These calculated values have been blurred a little, so none is exact

Crystal & Symmetry & Case & Functional & Remark & Result \\
\hline
monoclinic HfO2 & - & C_O-F_O pair & approximate HSE06 & - & binding energy (attraction positive) for C_O(+3) + F_O(+1) → C_O–F_O(+4) -0.8 eV \\
2H-WS2 & P63/mmc & carbon at a sulfur site paired with oxygen substituting for sulfur & approximate HSE06 & C_S–O_S(-1) has its parts in two layers & energy released by the reaction C_S(-1) + O_S(0) → C_S–O_S(-1) 0.41 eV \\
HfZrO4 & Pc & first-neighbour pair formed by one H atom in an interstitial position and Sc substituting for Hf, an ordered alloy & approximate HSE06 & - & complex binding energy for total charge -2 -0.44 eV \\
cubic BN & - & vacancy of N next to interstitial H & approximate HSE06 & v_N–H_i(-1) can rearrange into a lower defect; v_N–H_i can rearrange into a lower defect & ε(0/-1) referenced to the valence band edge 4.91 eV \\
InGaZnO4 & P2/m & complex of a tin atom occupying an indium site and tungsten at an indium site, an ordered alloy & approximate HSE06 & Sn_In–W_In(+4) may not be converged & E(+4/+3) − E_VBM 1.87 eV \\
β-Ga2O3 & - & nearest-neighbour pair of the Be-on-Ga substitution and S occupying one O site & approximate HSE06 & - & binding energy for Be_Ga(-1) + S_O(0) → Be_Ga–S_O(-1) 0.5 eV \\
silicon & - & S on Si's site next to Se on Si's site & approximate HSE06 & - & energy gain upon S_Si(0) + Se_Si(0) → S_Si–Se_Si(0) 1.88 eV \\
α-quartz SiO2 & P3221 & vacancy on the O sublattice in the first coordination shell of a single N atom replacing O & approximate HSE06 & N_O–v_O(+1) has rearranged away from the named sites; N_O–v_O(0) has rearranged away from the named sites & transition level for +1/0 relative to the VBM 3.49 eV \\
wurtzite AlN & - & first-neighbour pair formed by Zr on the Al sublattice and Zr substituting for Al & approximate HSE06 & - & transition level above valence band (+2/+1) 3.6 eV \\
Ru & P63/mmc & tin hopping via vacancies, hcp, on Ru's site, paired with a vacancy of Ru & approximate r2SCAN & - & long-range migration barrier (at least along [1 0 0]) 2.28 eV \\
rutile TiO2 & P42/mnm & Ga_Ti-V_O complex & approximate HSE06 & sensitive to the host's soft mode & (+1/0) level measured from the valence band maximum 3.13 eV \\
Sc2O3 & Ia-3 & Co interstitial in the +3 charge state, bixbyite & approximate r2SCAN & r2SCAN's barrier changed by -0.30 eV from the smaller supercell to the larger, so it may not be converged in the cell's size; At the highest saddle the closed shell isn't the lowest electronic state; If the spin changes on the way, to 2 unpaired electrons, the barrier in r2SCAN in the smaller cell could be as low as 2.16 eV; If the spin changes on the way, to 4 unpaired electrons, the barrier in r2SCAN could be as low as 2.07 eV; If the spin changes on the way, to 4 unpaired electrons, the barrier in HSE06 could be as low as 1.94 eV & migration barrier (in all three dimensions) 3.42 eV \\
wurtzite ZnO & P63mc & Li on Zn's site next to Sn on Zn's site & approximate HSE06 & Li_Zn probably holds its hole too weakly here & complex binding energy, Li_Zn(-1) + Sn_Zn(+2) → Li_Zn–Sn_Zn(+1) 0.68 eV \\
zircon-type ZrSiO4 & - & nearest-neighbour configuration of the P-on-Si substitution and a single F atom replacing O & approximate HSE06 & - & pair binding energy at total charge +2 -1.28 eV \\
β-Si3N4 & - & nearest-neighbor pair of interstitial hydrogen and phosphorus in place of one silicon atom & approximate HSE06 & some electrons of P_Si–H_i(-4) may be the host's own; P_Si–H_i(-4) may not be converged; some electrons of P_Si(-3) may be the host's own & binding energy (positive if they attract) (P_Si(-3) + H_i(-1) → P_Si–H_i(-4)) -0.04 eV \\
YF3 & Pnma & Mo on interstitial sites [+2], orthorhombic, unpaired electrons: 2 & approximate r2SCAN & - & rate-limiting migration barrier (along [0 1 0]) 1.73 eV \\
wurtzite GaN & - & extra, interstitial N atom beside substitutional B on the Ga sublattice & approximate HSE06 & - & transition level above valence band (+3/+2) 0.05 eV \\
3C-SiC & - & Ti interstitial in the +4 charge state & approximate HSE06 & - & migration energy (in all three dimensions) 3.85 eV \\
corundum (Al2O3) & - & Ti on the Al site beside C replacing an O atom & approximate HSE06 & C_O–Ti_Al(+4) may not be converged & +4/+3 level below the conduction band minimum 6.57 eV \\
bixbyite In2O3 & - & substitutional F on the O sublattice next to N on the O site & approximate HSE06 & - & fixed-charge binding energy for F_O(+1) + N_O(+2) → F_O–N_O(+3) -0.23 eV \\
GaSb & F-43m & Si_Ga + V_Ga complex with charge -2, zinc-blende & approximate r2SCAN & - & energy barrier for diffusion (excluding formation) (in all three dimensions) 1.94 eV \\
zinc-blende InP & - & S_P-V_In complex & approximate HSE06 & S_P–v_In can rearrange into a lower defect; v_In(0) can rearrange into a lower defect; the host may rearrange around v_In(0); v_In can rearrange into a lower defect & neutral binding energy 2.52 eV \\
monoclinic ZrO2 & - & C_O-Sc_Zr pair & approximate HSE06 & C_O(+6) may not be converged & binding energy associated with C_O(+6) + Sc_Zr(-1) → C_O–Sc_Zr(+5) 1.61 eV \\
GeO2 & P42/mnm & interstitial Hf atoms carrying total charge +2, rutile & approximate HSE06 & At the lowest form or the saddle a carrier is only weakly bound, and spreads over much of the supercell & kinetic barrier to long-range diffusion (within the (0 0 1) plane) 3.83 eV \\
hexagonal La2O3 & - & Ge on La's site next to interstitial O & approximate HSE06 & - & position of the +2/+1 level above the VBM 0.29 eV \\
Y3Al5O12 & - & C_O + V_O complex [0], garnet & approximate HSE06 & - & energy barrier for diffusion (excluding formation) (in all three dimensions) 2.46 eV \\
SnO & P4/nmm & interstitial beryllium diffusion, tetragonal, charge +2 & approximate r2SCAN & - & kinetic barrier to long-range diffusion (within the (0 0 1) plane) 1.14 eV \\
cubic GaAs & - & O_As-V_As pair & approximate HSE06 & the host may rearrange around O_As–v_As(0); O_As–v_As(-2) can rearrange into a lower defect; the host may rearrange around O_As–v_As(-2); O_As–v_As can rearrange into a lower defect & ε(0/-2) above the valence band maximum 0.91 eV \\
hafnon, HfSiO4 & - & one F atom in place of a host O atom and one La atom in place of a host Hf atom on neighbouring sites & approximate HSE06 & - & association energy for F_O(+1) + La_Hf(0) → F_O–La_Hf(+1) 0.13 eV \\